Machine-learning estimates, not calculations

Task: estimate the surrogate HSE06 result for C at a site normally held by Ge with substitutional F on the O site as its nearest neighbour in rutile GeO2.
Answer: binding energy (positive if they attract) (Fermi level at mid-gap) 0.91 eV

Q: What does ML-predicted HSE06 give for the Cu_Zn substitutional defect and one Ni atom in an interstitial position side by side in zincite (ZnO)?
A: The Fermi-level-dependent binding energy at mid-gap is 0.52 eV.

Task: estimate the ML-HSE06 result for Nb on W's site next to Ti on W's site in 2H-WSe2 [P63/mmc].
Answer: neutral complex dissociation energy 0.06 eV

Task: estimate the estimated HSE06 result for a single Ta atom replacing In in the first coordination shell of N on the O sublattice in bixbyite In2O3.
Answer: binding energy in the neutral charge state 1.91 eV

Q: What does estimated HSE06 give for a nearest-neighbor pair of an extra, interstitial gallium atom and lithium on the gallium site in β-Ga2O3 [C2/m]?
A: The neutral-state association energy is 8.34 eV.

Task: estimate the surrogate HSE06 result for the nearest-neighbour configuration of the Cd-on-C substitution and a single Al atom replacing C in 4H-SiC.
Answer: binding energy associated with Al_C(-1) + Cd_C(-2) → Al_C–Cd_C(-3) -0.72 eV

Task: estimate the surrogate HSE06 result for interstitial K next to interstitial vanadium (V, which isn't a vacancy) in α-quartz SiO2 [P3221].
Answer: binding energy Eb for (K(i)–vanadium(i))• from K(i)• + vanadium(i)× (> 0 is attractive) 0.51 eV

Q: What does ML-estimated DFT-HSE06 give for a vanadium interstitial defect paired with Te at the O position in ceria (CeO2) [No. 225]?
A: The binding energy (positive if they attract) (Te_O(0) + vanadium_i(+3) → Te_O–vanadium_i(+3)) is 0.64 eV.

Task: estimate the estimated HSE06 result for the Ti_Ga substitutional defect directly beside a single C atom replacing Ga in zinc-blende GaAs.
Answer: binding energy (Fermi level at the conduction band's bottom) 0.34 eV

Task: estimate the surrogate HSE06 result for the As_O-Re_Hf complex in monoclinic HfO2.
Answer: fixed-charge binding energy for As_O(-1) + Re_Hf(-1) → As_O–Re_Hf(-2) 0.9 eV

Q: What does ML-HSE06 give for the Cl_N-Si_i complex in orthorhombic Si2N2O?
A: The binding energy (attraction positive) for Cl_N(+2) + Si_i(+2) → Cl_N–Si_i(+4) is -2.92 eV.

Q: What does ML-predicted HSE06 give for the P-on-S substitution and substitutional N on the S site on neighbouring sites in zinc-blende ZnS [F-43m]?
A: The binding energy associated with N_S(0) + P_S(+1) → N_S–P_S(+1) is 1.07 eV.

Q: What does ML-HSE06 give for an O interstitial beside Si in place of one Al atom in wurtzite AlN?
A: The charge-conserving binding energy for Si_Al(+1) + O_i(-2) → Si_Al–O_i(-1) is 1.12 eV.

Task: estimate the ML-predicted HSE06 result for a complex of a C_Zn substitution and Sr in place of one Zn atom in zinc-blende ZnSe [F-43m].
Answer: association energy for C_Zn(-2) + Sr_Zn(0) → C_Zn–Sr_Zn(-2) 0.6 eV

Q: What does surrogate HSE06 give for a Cu interstitial beside a vacancy on the Al site in α-Al2O3?
A: The charge-neutral pair binding energy is 11.5 eV.

Q: What does ML-predicted HSE06 give for Al on Mg's site next to Fe on Mg's site in periclase (MgO)?
A: The binding energy for Al_Mg(+1) + Fe_Mg(+1) → Al_Mg–Fe_Mg(+2) is -0.38 eV.

Q: What does surrogate HSE06 give for Ga on La's site next to Si on La's site in hexagonal La2O3 [P-3m1]?
A: The E_B (neutral) is 0.44 eV.

Task: estimate the ML-estimated HSE06 result for Mg on the Zn sublattice in the first coordination shell of a single Co interstitial in InGaZnO4 [P2/m] (an ordered alloy).
Answer: binding energy, neutral complex from neutral partners 0 eV

Task: estimate the ML-HSE06 result for substitutional palladium on the silicon sublattice beside boron in place of one silicon atom in Si-I.
Answer: neutral complex dissociation energy 0.8 eV

Task: estimate the ML-predicted HSE06 result for N on Ge's site next to interstitial F in diamond-cubic Ge.
Answer: binding energy in the neutral charge state 1.43 eV

Q: What does estimated HSE06 give for the nearest-neighbour configuration of a single O vacancy and substitutional Be on the Sn site in litharge-type SnO?
A: The binding energy when E_F lies at mid-gap is 0.84 eV.

Task: estimate the ML-HSE06 result for the Zr_La substitutional defect as a nearest neighbour of the In-on-La substitution in rhombohedral perovskite LaAlO3.
Answer: binding energy at E_F = mid-gap 0.13 eV

Q: What does ML-predicted HSE06 give for an interstitial N atom directly beside a single N interstitial in SiGe, ordered as zinc blende (the real alloy is random)?
A: The binding energy (positive if they attract) (N_i(0) + N_i(0) → N_i–N_i(0)) is 2.3 eV.

Q: What does ML-estimated HSE06 give for the Si_C-C_i complex in diamond?
A: The binding energy evaluated at the valence band's top is 1.29 eV.